Task: estimate the ML-r²SCAN result for Va<sub>N</sub><sup>0</sup> in La4 N5 Nb1 [I4].
Answer: vacancy-induced change in total magnetic moment 0.004 μ_B